| Formula | Symmetry | Theory | Result |
|---|---|---|---|
| La$_{2}$LuSbO$_{6}$ | C2/c, No. 15 | ML-r2SCAN shifted to the HSE06 gap | Abbe number 20.7 |
| La$_{3}$Pb$_{4}$Zn$_{2}$ | C2/m, No. 12 | ML-r2SCAN | imaginary part of the dielectric constant due to interband transitions at 2 eV 20.9 |
| Sr$_{5}$(GaO$_{3}$)$_{3}$Cl | C222$_{1}$, No. 20 | ML-r2SCAN | m*$_{pol}$ (electron) 0.70 m_0 |
| CuAg5BiRuF14 | P-31c | ML-r2SCAN | hydrostatic bulk modulus 53 GPa |